Calculated results with some random noise added

monoclinic hafnium dioxide, Ba_Hf-V_O complex by approximate HSE06 -> complex binding energy (> 0 is attractive) for Ba_Hf²⁻ + V_O¹⁺ -> (Ba_Hf-V_O)¹⁻ 2.44 eV